ML-r2SCAN+rVV10 gives gallium indium tungsten oxide glass (In/(Ga+In+W) = 0.32, W/(Ga+In+W) = 0.1) (remark: a learned potential made the glass) a mass density of 6.03 g/cm^3.
ML-r2SCAN+rVV10 gives tin phosphorus aluminum oxide glass (P/(Sn+P+Al) = 0.22, Al/(Sn+P+Al) = 0.14) (remark: a learned potential made the glass) a mass density of 5.18 g/cm^3.
ML-r2SCAN predicts that glassy Fe–Pd–Zr–P (43 at.% Fe, 35 at.% Pd, 12 at.% Zr and 10 at.% P) (remark: a learned potential made the glass) has a mass density of 8.51 g/cm^3.
ML-r2SCAN+rVV10 gives silicon aluminum germanium oxide glass (Al/(Si+Al+Ge) = 0.21, Ge/(Si+Al+Ge) = 0.13) (remark: a learned potential made the glass) a mass density of 2.51 g/cm^3.
ML-r2SCAN+rVV10 predicts that silicon sodium phosphorus oxide glass (Na/(Si+Na+P) = 0.28, P/(Si+Na+P) = 0.07) (remark: a learned potential made the glass) has a mass density of 2.32 g/cm^3.
ML-r2SCAN+rVV10 gives Na–Ta–S glass (61 at.% Na, 25 at.% Ta and 14 at.% S) (remark: a learned potential made the glass) a mass density of 4.38 g/cm^3.
ML-r2SCAN+rVV10 gives amorphous Si72P15B13 oxide (remark: a learned potential made the glass) a mass density of 2.22 g/cm^3.
ML-r2SCAN+rVV10 gives Ge–Se–S glass (10 at.% Ge, 16 at.% Se and 74 at.% S) (remark: a learned potential made the glass) a mass density of 2.56 g/cm^3.